| Formula | Symmetry | Functional | Remark | Result |
|---|---|---|---|---|
| C2H6CsNO4S2 | P21/c | ML-HSE06 hybrid DFT | - | estimated band gap 7.30 eV |
| PbB2O4 | P2/c | ML-r2SCAN meta-GGA | - | hole mass 1.89 m_e |
| largely disordered AlBa–ZrO2 interface | - | ML-r2SCAN meta-GGA | a learned potential made the glass | unrelaxed work of separation 2.61 J/m² |
| ordered Cd0.5Hg0.5SeO3 | Pnma | ML-r2SCAN meta-GGA | - | mean lattice thermal conductivity with one isotope of each element at 300 K by the Boltzmann equation in r2SCAN 1.10 W/(m K) |